Approximate values from a learned model for materials that may not exist (not first-principles results)

| crystal | symmetry | method | clamped-ion dielectric permittivity ε(∞) |
|---|---|---|---|
| CaSrMgAs2 | Cmc21 | ML-r²SCAN and r²SCAN+rVV10 | 7.67 |
| CdMgCsS3O2 | P-1 | ML-HSE06 | 3.24 |
| CdSr2SO6 | P-1 | ML-HSE06 | 3.24 |
| Zr7GdO15F | Cm | ML-r2SCAN | 4.55 |